Within ML-r2SCAN, AuCu on ZnO(0001) is found to have an interface energy of 1.06 J/m².
Within ML-r2SCAN, YSi on top of CdZnTe₂(110) is found to have an interface energy of -0.23 J/m².
NiB on top of Si(111), with segregated Er was studied in ML-r2SCAN, where its interface energy equals -0.01 J/m².
MoB on top of Si(100), with segregated Al was studied in ML-r2SCAN, where its interface energy equals 1.56 J/m².
Mg2Er on Si(110) was studied in ML-r2SCAN, where its interface energy equals -0.16 J/m².
Within ML-r2SCAN, ZrSi on top of GaP(110) is found to have an interface energy of 0.47 J/m².
Within ML-r2SCAN, Pt₃In on top of Ge(100) is found to have an interface energy of -0.21 J/m².
NiAs on top of AlGaN₂(0001) was studied in ML-r2SCAN, where its interface energy equals 1.51 J/m².
Sc₂Pt on top of Si(111) was studied in ML-r2SCAN, where its interface energy equals 0.04 J/m².
Within ML-r2SCAN, VSb₂ on top of BP(001) is found to have an interface energy of 1.22 J/m².
YZn₁₂ on top of 4H-SiC(0001̄) was studied in ML-r2SCAN, where its interface energy equals 1.86 J/m².
PdSi on top of AlN(0001) was studied in ML-r2SCAN, where its interface energy equals 1.74 J/m².
VNi₂Ga on top of InP(100) was studied in ML-r2SCAN, where its interface energy equals 0.19 J/m².
CuAl on top of α-Ga₂O₃(0001) was studied in ML-r2SCAN, where its interface energy equals -3.03 J/m².
V3Si on GaN(000-1) was studied in ML-r2SCAN, where its interface energy equals 0.95 J/m².
Within ML-r2SCAN, PdTe on top of GaAs(110) is found to have an interface energy of 0.61 J/m².
Within ML-r2SCAN, SrSi on top of BAs(110) is found to have an interface energy of -0.14 J/m².
Within ML-r2SCAN, Sc₂Sb on top of BP(110) is found to have an interface energy of 0.32 J/m².
Within ML-r2SCAN, Zr3Cu4Si2 on AlGaN2(10-10) is found to have an interface energy of 0.27 J/m².
Rh on 6H-SiC(000-1) was studied in ML-r2SCAN, where its interface energy equals -0.40 J/m².
LaGe on top of 6H-SiC(0001̄) was studied in ML-r2SCAN, where its interface energy equals 1.75 J/m².
Within ML-r2SCAN, Fe₃Ga on top of β-Ga₂O₃(100) is found to have an interface energy of 2.65 J/m².
Within ML-r2SCAN, TaNi₂Ga on top of AlSb(001) is found to have an interface energy of 0.79 J/m².
WGe₂ on top of GaSb(100) was studied in ML-r2SCAN, where its interface energy equals 1.26 J/m².